Formula; Symmetry; Functional; Refractive index at 589 nm
Pb2HgF6; Cmce; ML-r2SCAN shifted to the HSE06 gap; 1.85
C28H20N2O4; P-1; ML-r2SCAN+rVV10 shifted to the HSE06 gap; 2.01
CsKCd2P2; R-3m; ML-r2SCAN+rVV10 shifted to the HSE06 gap; 3.03
K2NaH3; Cmcm; ML-r2SCAN+rVV10 shifted to the HSE06 gap; 1.65